K0.664Cs0.166Fe1.72Se2 shows an ML-estimated volume modulus of around 15.6 GPa.
Right, the ML-estimated bulk modulus of Rh0.94Ta0.06 is 247 GPa.
The ML-estimated bulk modulus of In2 Se6 Si1 Sr2 Te1 has a value of 33.7 GPa.
pretty sure the ML-estimated bulk modulus of Cd2 Ni1 O8 P2 is 100 GPa